Machine-learning estimates, not calculations

P42/mnm TaO2(110) on Fm-3m Pt(111) was studied in ML-estimated r²SCAN+rVV10, where its interfacial work of separation equals 2.2 J m-2.

4H SiC (10-10) on top of Ba$_2$HfS$_4$ (001) was studied in ML-estimated r²SCAN+rVV10, where its interfacial work of separation equals 1.13 J m-2.